compound & symmetry & system & theory & ionisation energy [eV] \\
\hline
calcium lead zirconium oxide (Ca$_2$PbZr$_3$O$_9$) & #62 & (210) surface plane, from the bulk band edges & ML-DFT-r2SCAN & 5.76 \\
LiSc$_2$HO$_3$(101) surface & #71 & from the bulk band edges & ML-DFT-r2SCAN & 5.39 \\
LiSnF6 & R-3 & (01-12) surface, from the bulk band edges & ML-DFT-HSE06 & 11.46 \\
LiAg$_3$As$_2$F$_{18}$(01-12) surface & #148 & from the bulk band edges & ML-DFT-HSE06 & 10.61 \\
La3BO3Sb2 & Pnma & (001) surface, from the bulk band edges & ML-DFT-r2SCAN & 3.23 \\
Ag$_2$MnS$_8$O$_{26}$(-111) surface & #2 & from the bulk band edges & ML-DFT-HSE06 & 8.92 \\
cadmium zirconium nitride (CdZrN$_2$) & #166 & (10-14) surface plane, from the bulk band edges & ML-DFT-HSE06 & 4.60 \\
Ba$_4$Ca$_2$GeO$_7$(111) surface & #109 & from the bulk band edges & ML-DFT-r2SCAN & 2.74 \\